Predictions of a model fitted to DFT for real and hypothetical materials (not first-principles results).

At the ML-r2SCAN+rVV10 shifted to the HSE06 gap level, tetragonal AgAlSnTe4 (I-4, tetragonal) shows a refractive index at long wavelengths of 3.09. At the ML-r²SCAN level, rhombohedral Ni3WSeS3 (R3m, rhombohedral) shows a spin polarisation of current of -64 %. At the ML-r2SCAN+rVV10 level, orthorhombic Mn3In2Fe4F24 (Pnma, orthorhombic) (T/K = 300) shows a median free path (heat carriers) of 7.1 nm. According to ML-r²SCAN, a neutral vacancy on the Pb sublattice in cubic ThPb3 (Pm-3m, cubic) (Pb-rich growth conditions) has a unrelaxed formation energy of 0.75 eV. At the ML-r²SCAN level, tetragonal CsYNi6B2Pt2 (P4/mmm, tetragonal) shows a states at Fermi level of 0.444 per eV per atom. According to ML-r2SCAN+U+rVV10, CrSe2F5 (P-1) has a largest spin moment within a sphere of 2.36 μB. At the ML-r²SCAN level, tetragonal CaZnTe2 (P-4m2, tetragonal) shows an electronic polarisability of 19.9 Å³ per formula unit. At the ML-r²SCAN level, tetragonal Ba3Zn4SeO16 (P-4m2, tetragonal) shows a mean longitudinal polar phonon of 38.3 meV.